Machine-learning estimates, not calculations

| crystal | space group | case | theory | result |
|---|---|---|---|---|
| germanium | - | diffusing P interstitials with charge +1 | surrogate HSE06 | long-range migration barrier 0.48 eV |
| SiC | - | interstitially diffusing S [+1], 4H | estimated r2SCAN | diffusion barrier 1.92 eV |
| AlAs | F-43m | F on the As site paired with a As vacancy carrying total charge +1, zinc-blende | surrogate HSE06 | migration barrier 2.49 eV |
| ZrO2 | P21/c | B interstitial in the -1 charge state, monoclinic | estimated r2SCAN | diffusion barrier 1.67 eV |